Re: ML-estimated electronic dielectric constant of Ag$_{1.8905}$H$_{0.0995}$Te
It's 11.2.

Typical value at room temperature, ML-estimated room-temperature thermal conductivity of BaAg2SiSe4: 0.400 W/(m K)

Nominal ML-estimated C11 of MnCu2Si: 143 GPa

Near room temperature, the ML-estimated volume modulus of MgBa$_{2}$H$_{6}$ is 31 GPa.

Re$_{0.17}$Ir$_{0.83}$O$_{3}$ shows an ML-estimated enthalpy of formation of around -0.73 eV per atom.

So the ML-estimated static dielectric constant of Eu$_{0.28}$Y$_{0.72}$NbO$_{4}$ is 16.6.

P$_{3}$Ru, ML-estimated θ_D: 633 K (RT)

Does anyone have the ML-estimated elastic constant C44 of GaFeSc handy?
It's 62 GPa.

Moreover, CePt4Si12 has an ML-estimated Debye temperature of 432 K.

The ML-estimated energy gap of Tl$_{9}$SmTe$_{5.96}$O$_{0.04}$ (I4/m, tetragonal), for what it's worth, is 0.51 eV.

props['AgScEuS$_{3}$']['ML-estimated fundamental band gap'] = '2.2 eV'

We take the ML-estimated bulk modulus of NaMnAs3O9 to be 75 GPa.